formula	symmetry	theory	elastic constant (C33) [GPa]
Ca3Ti4As6O24	P-1, No. 2	ML-r2SCAN+U	145
BiCoTe4	P2/m	ML-r2SCAN+rVV10	62
Nb4AlC2S	P-6m2	ML-r²SCAN	302
BaCaTa3B13	P1	ML-r²SCAN	415